Estimated by a model fitted to DFT

Within surrogate HSE, Fe on Al's site next to interstitial Al in alpha-Al2O3 (R-3c) is found to have a binding energy of the complex for Fermi level at the valence band maximum (positive if bound) of -1.22 eV.

A tin–boron defect pair (SnSi–BC) in 4H-silicon carbide was studied in surrogate HSE, where its binding energy of the complex for neutral defects (positive if bound) equals 0.44 eV.

A zinc–chlorine defect pair (ZnSn–ClO) in rutile tin dioxide was studied in estimated HSE, where its binding energy of the complex for Cl_O⁺ + Zn_Sn²⁻ ⇌ (Cl_O–Zn_Sn)⁻ (positive if bound) equals 1.87 eV.

Gold diffusing interstitially in silicon (Fd3̄m, No. 227) (diamond-cubic, charge state -1) was studied in ML-estimated r²SCAN, where its migration barrier equals 0.59 eV.

Within ML-predicted HSE, a carbon–phosphorus defect pair (Cᵢ–P_N) in hexagonal gallium nitride is found to have a binding energy of the complex for neutral defects (positive if bound) of 0.42 eV.

Within ML-HSE, an oxygen–tungsten defect pair (Oᵢ–W_Zn) in zinc-blende ZnS is found to have a binding energy of the complex for neutral defects (positive if bound) of 2.05 eV.

Ga on Al's site next to W on Al's site in wurtzite AlN (P63mc) was studied in surrogate HSE, where its binding energy of the complex for neutral defects (positive if bound) equals -0.02 eV.

Within surrogate HSE, Cl on N's site next to a vacancy of N in h-BN (P63/mmc) is found to have a binding energy of the complex for neutral defects (positive if bound) of 2.21 eV.

Be migration by the vacancy mechanism in HfO2 (Pca21) (polar orthorhombic, on Hf's site, paired with a vacancy of Hf, charge -6) was studied in ML-estimated HSE, where its migration barrier equals 1.96 eV.

Sr on Ga's site next to interstitial Li in zinc-blende GaAs (F-43m) was studied in ML-HSE, where its binding energy of the complex for Fermi level at the conduction band minimum (positive if bound) equals 0.49 eV.

A chlorine–gallium defect pair (Clᵢ–Ga_Zr) in m-zirconia was studied in ML-estimated HSE, where its binding energy of the complex for neutral defects (positive if bound) equals 2.66 eV.

A fluorine–calcium defect pair (FO–CaCe) in ceria (CeO₂) (Fm3̄m, No. 225) was studied in ML-predicted HSE, where its binding energy of the complex for Ca_Ce⁰ + F_O⁺ ⇌ (Ca_Ce–F_O)⁺ (positive if bound) equals 0.41 eV.